Estimated by a model fitted to DFT

estimated r2SCAN+rVV10 predicts that Fm-3m Pt (111) covered by P6$_2$22 NbSi$_2$ (10-10) has a W$_{sep}$ of 4.54 J/m².
estimated r2SCAN+rVV10 gives Im-3m Nb(110) on P-3m1 Ho2O2Se(0001) (remark: this method failed a lab check: work of separation) a W$_{sep}$ of 2.07 J/m².
estimated r2SCAN+rVV10 predicts that I4/mmm Bi$_2$O$_2$Se (103) covered by I4/mmm In (001) (remark: this method failed a lab check: work of separation) has a W$_{sep}$ of 0.67 J/m².
estimated r2SCAN+rVV10 predicts that P2$_1$/c MoO$_2$ (100) covered by Cmcm NbB (111) has a W$_{sep}$ of 2.64 J/m².
estimated r2SCAN+rVV10 gives Pm-3m Sr$_3$SnO (100) covered by P6/mmm YSi$_2$ (10-11) a W$_{sep}$ of 1.29 J/m².
estimated r2SCAN+rVV10 predicts that P63/mmc Tm(0001) on Pnma YF3(111) (remark: this method failed a lab check: work of separation) has a W$_{sep}$ of 1.41 J/m².
estimated r2SCAN+rVV10 predicts that P-4m2 CdZnTe$_2$ (112) [zincblende (110)] covered by Fm-3m Cu (111) (remark: this method failed a lab check: work of separation) has a W$_{sep}$ of 1.2 J/m².
estimated r2SCAN+rVV10 predicts that Fm-3m Pd(100) on P-4m2 InGaSb2(100) [zincblende (110)] (remark: this method failed a lab check: work of separation) has a W$_{sep}$ of 2.93 J/m².
estimated r2SCAN+rVV10 predicts that Ca (111) on top of Mo$_2$C (110) (ζ-Fe2N structure) (remark: this method has passed no lab check, and failed one on pairs that react) has a W$_{sep}$ of 2.48 J/m².
estimated r2SCAN+rVV10 gives P4$_2$/mmc PtS (101) covered by P4$_1$32 Nb$_3$Al$_2$C (110) (remark: this method failed a lab check: work of separation) a W$_{sep}$ of 3.4 J/m².
estimated r2SCAN+rVV10 predicts that P42/mnm RuO2(110) on I4/m Ti5Se4(100) has a W$_{sep}$ of 2.4 J/m².
estimated r2SCAN+rVV10 gives Fdd2 Sr$_3$As$_4$ (010) covered by Amm2 BaTiO$_3$ (010) a W$_{sep}$ of 0.96 J/m².
estimated r2SCAN+rVV10 predicts that P4/nmm LaCuOS (001) covered by P-4m2 AlInAs$_2$ (001) [zincblende (100)] has a W$_{sep}$ of 1.69 J/m².
estimated r2SCAN+rVV10 gives Sr (111) on top of Mo$_2$C (111) (ζ-Fe2N structure) (remark: this method has passed no lab check, and failed one on pairs that react) a W$_{sep}$ of 2.16 J/m².
estimated r2SCAN+rVV10 gives F-43m BN (100) covered by C2/m NbSb$_2$ (10-1) (remark: this method failed a lab check: work of separation) a W$_{sep}$ of 0.94 J/m².
estimated r2SCAN+rVV10 predicts that P4/mmm MnPt (101) covered by Fm-3m HoAs (100) has a W$_{sep}$ of 2.18 J/m².
estimated r2SCAN+rVV10 predicts that Pnma MoGe$_2$ (101) covered by Fm-3m Ag (111) has a W$_{sep}$ of 2.01 J/m².
estimated r2SCAN+rVV10 predicts that P6/mmm YbSi$_2$ (10-11) covered by Pnma Ru$_2$Si (100) has a W$_{sep}$ of 4.04 J/m².
estimated r2SCAN+rVV10 predicts that Fm-3m PbSe (100) covered by R-3m RbSmSe$_2$ (0001) has a W$_{sep}$ of 0.23 J/m².
estimated r2SCAN+rVV10 gives Pm-3m CuAu$_3$ (100) covered by Pm-3m ThTe (100) a W$_{sep}$ of 3.78 J/m².
estimated r2SCAN+rVV10 predicts that I4/mcm Ta$_5$Si$_3$ (110) covered by P2$_1$3 PdGa (110) has a W$_{sep}$ of 3.82 J/m².
estimated r2SCAN+rVV10 gives R-3 NaBiO$_3$ (0001) covered by R-3c AlF$_3$ (0001) a W$_{sep}$ of 0.36 J/m².
estimated r2SCAN+rVV10 predicts that I4/mcm Pt3Ge(101) on I4/mcm Mo5Ge3(110) has a W$_{sep}$ of 3.84 J/m².
estimated r2SCAN+rVV10 predicts that F-43m ErNiSb(110) on C2/m BaBiO3(010) has a W$_{sep}$ of 2.9 J/m².